Rough figures, taken from calculations and perturbed at random

With approximate HSE06, we obtain for a complex of Be substituting for In and S substituting for P in zinc-blende InP a binding energy for E_F pinned at the conduction band's bottom of 0.22 eV. Calculations on substitutional Be on the Ga sublattice paired with a Ti_Ga substitution in monoclinic Ga2O3 with approximate HSE06 yield a pair binding energy (Be_Ga(-1) + Ti_Ga(+1) → Be_Ga–Ti_Ga(0)) of 0.4 eV. Calculations on the Ca_Ga-Si_Ga complex in α-GaN with approximate HSE06 yield a binding energy in the neutral charge state of 3.35 eV. Calculations on substitutional La on the Al sublattice next to Y substituting for Al in α-Al2O3 (R-3c) with approximate HSE06 (remark: some electrons of La_Al–Y_Al(-2) may be the host's own) yield a binding energy of the -2 complex of 0.54 eV. Calculations on a single Si vacancy next to the C-on-Si substitution in β-Si3N4 with approximate HSE06 (remark: the host may rearrange around C_Si–v_Si(-1); C_Si–v_Si can rearrange into a lower defect; v_Si can rearrange into a lower defect) yield a charge-conserving binding energy for C_Si(0) + v_Si(-1) → C_Si–v_Si(-1) of 2.11 eV. Calculations on Y at a site normally held by Hf next to F substituting for O in HfZrO4 (Pc) (an ordered alloy) with approximate HSE06 yield an association energy for F_O(+1) + Y_Hf(0) → F_O–Y_Hf(+1) of 0.32 eV. Calculations on substitutional F on the O sublattice next to Ge at an Y site in bixbyite Y2O3 with approximate HSE06 yield a binding energy for F_O(0) + Ge_Y(-1) → F_O–Ge_Y(-1) of 1.8 eV. With approximate HSE06, we obtain for Zn on the Ga sublattice as a nearest neighbour of Mg on the Zn sublattice in InGaZnO4 (P2/m) (an ordered alloy) a binding energy, neutral complex from neutral partners of 0.02 eV. Calculations on Ti on the Si sublattice directly beside a single H interstitial in 4H-SiC with approximate HSE06 yield a binding energy, neutral complex from neutral partners of 1.32 eV. Calculations on a single N atom replacing S directly beside a vacancy left by a missing Mo atom in 2H-MoS2 with approximate HSE06 (remark: N_S–v_Mo(-1) can rearrange into a lower defect; N_S–v_Mo can rearrange into a lower defect) yield an energy lowering upon pairing, N_S(0) + v_Mo(-1) → N_S–v_Mo(-1) of 0.52 eV. Calculations on the In monovacancy and one Zn atom in place of a host In atom side by side in bixbyite In2O3 with approximate HSE06 (remark: the host may rearrange around Zn_In–v_In(+2); the host may rearrange around Zn_In(+1); v_In(+2) can rearrange into a lower defect; the host may rearrange around v_In(+2)) yield a Fermi-level-dependent binding energy at the host's own trapped hole's level of 1.14 eV. Calculations on the Si_Ga-V_Ga complex in In0.5Ga0.5As, with In and Ga in alternate (001) planes (the real alloy is mostly random) with approximate HSE06 (remark: Si_Ga–v_Ga can rearrange into a lower defect; v_Ga can rearrange into a lower defect) yield an energy lowering upon pairing, Si_Ga(+1) + v_Ga(-2) → Si_Ga–v_Ga(-1) of 0.96 eV. Calculations on a complex of a Te_P substitution and Te substituting for P in zinc-blende GaP (F-43m) with approximate HSE06 (remark: the host may rearrange around Te_P–Te_P(0)) yield a binding energy (positive if they attract) (Te_P(+1) + Te_P(+1) + 2 e⁻ → Te_P–Te_P(0)) of -0.02 eV. With approximate HSE06, we obtain for a complex of a N_As substitution and Sn on the Ga site in zinc-blende GaAs a binding energy (positive if they attract) (N_As(0) + Sn_Ga(+1) + e⁻ → N_As–Sn_Ga(0)) of 0 eV. With approximate HSE06, we obtain for a complex of one Hf atom in place of a host Zr atom and Ga occupying one Zr site at nearest-neighbour separation in monoclinic ZrO2 (P21/c) a binding energy for Ga_Zr(-1) + Hf_Zr(0) → Ga_Zr–Hf_Zr(-1) of -0.11 eV. Calculations on an Al_Zn substitution next to Al in place of one Zn atom in ZnTe (F-43m) with approximate HSE06 yield a neutral complex dissociation energy of 0.72 eV. Calculations on the P_Si substitutional defect in the first coordination shell of P substituting for Si in orthorhombic Si2N2O with approximate HSE06 yield a stabilization energy of the pair in P_Si(-1) + P_Si(-1) → P_Si–P_Si(-2) of 0.51 eV. With approximate HSE06, we obtain for a Sc_Ti substitution next to a V_O vacancy in tetragonal SrTiO3 (remark: sensitive to the host's soft mode; the perfect host can distort, which the reference lacks) a binding energy with pair and constituents neutral of 2.34 eV. Calculations on substitutional silicon on the aluminum sublattice beside substitutional oxygen on the arsenic sublattice in zinc-blende AlAs with approximate HSE06 yield a binding energy (positive if they attract) (O_As(-1) + Si_Al(+1) → O_As–Si_Al(0)) of 1.1 eV. With approximate HSE06, we obtain for a complex of N replacing an O atom and a vacancy on the O site in cubic Sc2O3 (Ia-3) (remark: N_O–v_O(+6) may not be converged) a complex binding energy, N_O(+4) + v_O(+2) → N_O–v_O(+6) of -1.66 eV. With approximate HSE06, we obtain for the Bi_Ge-Si_Ge complex in diamond-cubic Ge (Fd-3m) an energy released by the reaction Bi_Ge(+1) + Si_Ge(0) → Bi_Ge–Si_Ge(+1) of -0.15 eV. With approximate HSE06, we obtain for a complex of the Al_C substitutional defect and N substituting for C at nearest-neighbour separation in C (Fd-3m) a fixed-charge binding energy for Al_C(-1) + N_C(-1) → Al_C–N_C(-2) of 1.22 eV. Calculations on the Sc-on-Hf substitution as a nearest neighbour of substitutional Ti on the Hf site in monoclinic HfO2 with approximate HSE06 yield an energy lowering upon pairing, Sc_Hf(0) + Ti_Hf(0) → Sc_Hf–Ti_Hf(0) of 0.61 eV. Calculations on the nearest-neighbour configuration of As on the Ge sublattice and a vacancy left by a missing O atom in rutile GeO2 (P42/mnm) with approximate HSE06 yield a binding energy for all-neutral constituents of 0.96 eV.